Surrogate-model predictions for real and hypothetical materials

When the orthorhombic La3TaO7 (100)/monoclinic Cu2SiSe3 (010) interface is calculated with ML-r²SCAN+rVV10 with HSE06 band edges, the valence band offset Ev(La3TaO7) − Ev(Cu2SiSe3) is -1.66 eV.

We ran ML-r²SCAN+rVV10 on the (102) face of tetragonal La2OSn (P4/nmm, No. 129) and found that its specific surface energy is 0.92 J/m².

When melt-quenched amorphous silicon scandium aluminum oxynitride (Sc/(Si+Sc+Al) = 0.26, Al/(Si+Sc+Al) = 0.08, N/(N+O) = 0.37) is calculated with an ML model of a learned potential, the density ρ is 2.95 g/cm^3.

We ran ML-r²SCAN on monoclinic Ca3Cu2In4 (C2/m, No. 12) and found that its shear modulus is 28.4 GPa.

We ran ML-r²SCAN on cubic Al7B6Ho4 (Im-3m, No. 229) and found that its shear modulus is 91 GPa.

When the LaPO4 (010)–Ga (010) interface is calculated with ML-r²SCAN+rVV10 (remark: this method failed a lab check), the reversible work per unit area to separate the interface into two free surfaces is 0.47 J/m².

When monoclinic Mo7N12Na2 (Cm, No. 8) is calculated with ML-r²SCAN, quasi-harmonic to first order, the αV/3 at room temperature (r2SCAN) is 6.4 ppm/K.

We ran an ML model of a dielectric-dependent hybrid with spin–orbit coupling on BaTiO3/PbHfO3 on SrTiO3(001) (remark: this method failed a lab check) and found that its conduction band offset Ec(PbHfO3) − Ec(BaTiO3) is 0.35 eV.

We ran ML-r²SCAN+rVV10 on orthorhombic AlGeP (Cmcm, No. 63) and found that its predicted band gap is 0.33 eV.

When monoclinic AlB3Li9N8Na3 (P2_1/c, No. 14) is calculated with ML-r²SCAN, the optical dielectric constant is 3.51.

We ran ML-r²SCAN with HSE06 band edges on Nb replacing Mo in hexagonal MgMoN2 (P6_3/mmc, No. 194) (remark: further charges may be stable) and found that its charge-state transition level (-1/0) referenced to the VBM is 0.01 eV.

We ran ML-RPBE on the (0001) face of hexagonal Al9MgNi (P6_3/mmc, No. 194) and found that its OH adsorption energy (RPBE) is -1.22 eV.

When a Hf5Ge3/H-terminated diamond (001) Schottky junction is calculated with ML-r²SCAN with HSE06 band edges (remark: this method failed a lab check), the Schottky barrier height for electrons is 4.90 eV.

We ran ML-r²SCAN+rVV10 with HSE06 band edges on the cubic NaCl (100)/orthorhombic SrCaSi (100) interface and found that its valence band offset Ev(NaCl) − Ev(SrCaSi) is -5.24 eV.

We ran ML-r²SCAN on the (113) surface of Fe6RhGe (P4/mmm) and found that its specific surface energy is 2.15 J/m².

When the (Li_Mg + Mg_Li) defect complex in tetragonal Li2MgS4Si (I-4, No. 82) (charge: 0) is calculated with ML-r²SCAN, the formation energy of a close antisite pair is 0.65 eV.